Task: estimate the ML-r²SCAN+rVV10 result for Sr<sub>5</sub>P<sub>3</sub>H [P6<sub>3</sub>/mcm, #193].
Answer: ΔE to next CB 0.00 eV